{"formula": "Sr8GeAs2Te3", "sg": "C2", "case": "neutral Te vacancy, Te-rich", "xc": "ML-r2SCAN+rVV10", "E_form [eV]": 4.58}
{"formula": "K4RhSnO6", "sg": "C2", "xc": "ML-r²SCAN", "hole mass [mₑ]": 6.3}
{"formula": "(001) monoclinic As4HfScY2 surface", "sg": "P2/m", "xc": "ML-r2SCAN+rVV10", "work function [eV]": 3.18}
{"formula": "SnO2-WO3-In2O3 glass (molar ratio 68.1:22:9.9)", "xc": "ML-r2SCAN+rVV10", "remark": "a learned potential made the glass", "formation energy E_f [eV per atom]": -1.86}
{"formula": "BaWO4(001) [I41/a] with an InGaSb2(100) [P-4m2] [zincblende (110)] overlayer", "xc": "ML-r2SCAN+rVV10", "remark": "this method failed a lab check", "work of separation W_sep [J m-2]": 0.37}
{"formula": "tetragonal BeCaS6Si2", "sg": "P4/nbm", "xc": "ML-r2SCAN+rVV10", "enthalpy of formation [eV per atom]": -1.16}
{"formula": "orthorhombic AgBi3", "sg": "Pnma", "xc": "ML-r2SCAN+rVV10", "estimated band gap [eV]": 0.00}
{"formula": "Sb2S3(100) [Pnma]/Y2SiO5(20-1) [C2/c]", "xc": "ML-r2SCAN+rVV10 with HSE06 band edges", "VBO (film − the substrate) [eV]": 2.16}
{"formula": "Nb2O5-HfO2 glass (molar ratio 49.3:50.7)", "xc": "ML-r2SCAN with HSE06's shift", "remark": "a learned potential made the glass; this method failed a lab check", "estimated optical band gap Eg from the Tauc plot [eV]": 4.26}
{"formula": "amorphous Ca0.7Si0.3O1.3/GaN gate stack", "xc": "ML-r2SCAN with hybrid band edges", "remark": "a learned potential made the glass; this method failed a lab check", "CBO (insulator − the semiconductor) [eV]": 2.09}
{"formula": "LiMgInTeO6", "sg": "Pna21", "xc": "ML-r²SCAN", "ε(0)": 11.8}
{"formula": "trigonal AsFO4Sr2", "sg": "P31m", "xc": "ML-r²SCAN", "estimated band gap [eV]": 4.66}
{"formula": "B solute in Al at 500 K", "xc": "ML-r²SCAN", "ΔG_seg (bulk → GB) [eV]": -0.84}
{"formula": "Ta(110)/anti-anatase-structured Mo2N(001)", "xc": "ML-r2SCAN+rVV10", "remark": "this method failed a lab check", "work of separation W_sep [J m-2]": 4.51}
{"formula": "hexagonal BMg2Pd2Pt5", "sg": "P-6m2", "xc": "ML-r²SCAN", "room-temperature resistivity [μΩ cm]": 16.1}
{"formula": "(01-1) triclinic Hg2InO5 surface", "sg": "P-1", "case": "from the bulk band edges", "xc": "ML-r²SCAN", "E_vac − E_VBM [eV]": 6.46}
{"formula": "(110) orthorhombic RuTc2TiV2 surface", "sg": "Cmmm", "xc": "ML-r²SCAN", "work function [eV]": 4.07}
{"formula": "Pm-3m TmMg(100) on Fm-3m KH(110)", "xc": "ML-r2SCAN+rVV10 with HSE06 band edges", "remark": "this method failed a lab check; 4f levels left out", "n-SBH [eV]": 0.58}
{"formula": "tetragonal AlGe2LiP4", "sg": "I-4", "xc": "ML-r2SCANh", "enthalpy of formation [eV per atom]": -0.38}
{"formula": "Cd0.375Mg0.625S0.0625Te0.9375/CdTe on CdS0.1875Te0.8125(001)", "xc": "ML-HSE06 with spin–orbit coupling", "remark": "this method failed a lab check", "VBO (first layer − the second layer) [eV]": -0.47}
{"formula": "NiCo2S6", "sg": "P6/mmm", "xc": "ML-r²SCAN", "room-temperature resistivity [μΩ cm]": 49}
{"formula": "monoclinic ordered Ba0.25Sr0.25Ca0.5Se", "sg": "P2/m", "xc": "ML-r2SCAN+rVV10", "remark": "without LO-TO splitting", "top zone-centre optical mode [cm^-1]": 219}
{"formula": "Sc3Ga2", "sg": "P4/mbm", "case": "(210) surface", "xc": "ML-RPBE", "RPBE-calculated adsorption energy E_ads for OH [eV]": -2.34}
{"formula": "fcc Ti", "case": "dilute Rh solute", "xc": "ML-r²SCAN", "E_sol relative to the pure solute element [eV]": -1.47}